Surrogate-model predictions

Formula, Method, Remark, Work of separation [J/m^2]
P21/c MoO2(100) on Fm-3m K2Te(111), ML-r2SCAN+rVV10, this method failed a lab check: work of separation, 0.6
I4/mmm SrGa4(101) on I4/mmm MoSi2(001), ML-r2SCAN+rVV10, -, 1.9
NbTe4(100) [P4/mcc]/Co2MnSi(110) [Fm-3m], ML-r2SCAN+rVV10, -, 1.4
NaF(110) (rock salt structure) with a Pt(001) overlayer, ML-r2SCAN+rVV10, this method failed a lab check: a work of adhesion's change between two substrates, 0.7
HfS3(001) [P21/m]/BaSnF6(01-12) [R-3], ML-r2SCAN+rVV10, -, 0.2
SrHg(111) [Pm-3m]/WSe2(0001) [P63/mmc], ML-r2SCAN+rVV10, this method failed a lab check: work of separation, 0.8
Mo2B(101) (CuAl2 structure) with a Sr(111) overlayer, ML-r2SCAN+rVV10, "this method has passed no lab check, and failed one on pairs that react", 2.3
In2Si2O7(110) [C2/m]/K2PtS2(001) [Immm], ML-r2SCAN+rVV10, -, 0.4
Ni3Si(110) [Pm-3m]/W5Si3(110) [I4/mcm], ML-r2SCAN+rVV10, -, 5.5
N-terminated Ta2N(11−21) (ε-Fe2N structure) with a Zn(0001) overlayer, ML-r2SCAN+rVV10, "this method has passed no lab check, and failed one on pairs that react", 1.4
ThS2(001) [Pnma]/KInTe2(100) [I4/mcm], ML-r2SCAN+rVV10, -, 0.6
FePd(101) [P4/mmm]/CdAs2(100) [I4122], ML-r2SCAN+rVV10, this method failed a lab check: work of separation, 1.7
TlSbTe2(0001) [R-3m]/PbTe(111) [Fm-3m], ML-r2SCAN+rVV10, -, 0.7
V3S(101) [I-42m]/TlI(010) [Cmcm], ML-r2SCAN+rVV10, this method failed a lab check: work of separation, 1
TiAl(101) [P4/mmm]/Cu(100) [Fm-3m], ML-r2SCAN+rVV10, -, 3.7
VB(101) (CrB structure) with a Cr(110) overlayer, ML-r2SCAN+rVV10, "this method has passed no lab check, and failed one on pairs that react", 4.4